# Predictions of a model fitted to DFT

[ML-r2SCAN+U] orthorhombic VCuMg6O8 in Cmmm, orthorhombic: A^U = 0.162
[ML-r2SCAN] orthorhombic Gd2Sm3H5O10 in Pmma, orthorhombic: A^U = 0.39
[ML-r2SCAN] orthorhombic CuMgSi2 in Cmcm, orthorhombic: A^U = 1.05
[ML-r2SCAN] cubic Ag2Ni2CrNb2Mn in Fm-3, cubic: A^U = 0.57